Estimates from a network trained on simulations for real and hypothetical materials (not simulated directly)

Calculations on BeFe5Si4 (space group P63/mmc) with ML-DFT (r2SCAN) yield an elastic stiffness C44 of 102.2 GPa.

With ML-r2SCAN+rVV10 with HSE06 band edges, we obtain for P213 PtAl(100) on I23 Bi12SiO20(100) (remark: this method failed a lab check) a hole injection barrier of 2.51 eV.

Calculations on Au2BaPPd4ScSn (space group R3) with ML-DFT (r2SCAN) yield an imaginary part of the interband dielectric function at 2 eV of 16.2.

Calculations on Mn2O7Os2 (space group I4122) with ML-r2SCAN+U yield a predicted smallest valence-to-conduction band separation at the same k-point of 0.60 eV.

Calculations on LiSe3Ta (space group R3c) with ML-r2SCANh, of the electrons alone, at long wavelengths yield a n_max − n_min of 0.346.

Calculations on La27CrPt17 (space group P1) with ML-DFT (r2SCAN) yield a largest site-resolved magnetic moment of 3.31 μ_B.

Calculations on GaAl2As3 (space group Cc) with ML-r2SCAN+rVV10 and r2SCAN yield a largest shear component of the piezoelectric strain tensor of 1.53 pC/N.

With ML-DFT (r2SCAN), we obtain for Mg4NiSr (space group Cmcm) an imaginary part of the interband dielectric function at 5 eV of 1.93.

With ML-DFT (r2SCAN), we obtain for Co4HfRh5 (space group P4/m) an energy gain of the FM state over the most stable alternative spin configuration of 51 meV per magnetic atom.

Calculations on YRu2MnB (space group P4/mmm) with ML-DFT (r2SCAN) yield an imaginary part of the interband dielectric function at 0.5 eV of 33.0.

Calculations on Ag2HgSSe3Sn (space group Cm) with ML-r2SCAN+rVV10 yield a gap to the next-higher conduction band of 2.17 eV.

With ML-DFT (r2SCAN), we obtain for Au2La8Pt (space group C2/m) an elastic stiffness C11 of 59 GPa.